## intermetallic NdRhIn5 (P4/mmm)
ML-DFT-r2SCAN results
resistivity ρ at 300 K: 13.3 micro-ohm cm